Estimates, from a fitted model

# ML-estimated room-temperature thermal conductivity [W/mK]; ML-estimated bulk modulus K [GPa]; ML-estimated formation enthalpy [eV/at.]; ML-estimated Debye temperature [K]
CdSn₀.₉₂Si₀.₀₈Sb₂ is 2.27 50 -0.04 196
Ba0.33Sr0.67F2 is 3.31 63 -4.20 334
GdMnAs is 3.06 71 -1.00 289
Y3TaMnO8 is 1.93 160 -3.46 450
NbFeTe₃ is 2.18 36 -0.37 187
Ca0.85Sr0.15F2 is 4.51 80 -4.24 474
SiCaGaO₄F is 4.11 120 -3.15 578
LuCa₄B₃S₁₀ is 1.47 50 -1.58 322
BiLiSe₂ (No. 225) is 0.83 42 -0.72 204
RbCBr₅ is 0.60 8 -0.61 113
LuKTe₂O₈ is 3.05 90 -1.92 332
BaAl2SnOsSe8 is 0.60 34 -0.93 191
cerium zirconate (Ce₂Zr₂O₇) is 2.53 170 -3.85 489
KErW₂O₈ is 2.92 110 -2.71 316
CuAlS₀.₃Se₁.₇ is 1.85 79 -0.82 287
SnGa₂BaS₆ is 0.91 38 -1.16 251
Ni₀.₁₃Fe₀.₈₇O is 4.31 160 -1.46 469
yttrium zirconate (Y₂Zr₂O₇) is 2.21 170 -3.84 582
GaLa₄PO₉ is 1.77 120 -3.41 388
FeZrS is 8.2 150 -1.06 437
V3Cu6P4BiO25 is 2.13 74 -1.92 412
Y₂CaBr₆Cl₂ is 0.78 18 -2.33 163
Ta₃CsCl₁₆ is 0.75 10 -1.58 134
ClP₂ is 5.6 12 -0.39 210